Calculated results with some random noise added

hexagonal La2O3 in No. 164, (O_{i} + Y_{La}) complex by approximate HSE => complex binding energy ((Y_{La}–O_{i})^0 from Y_{La}^0 + O_{i}^0, > 0 is attractive) 0.2 eV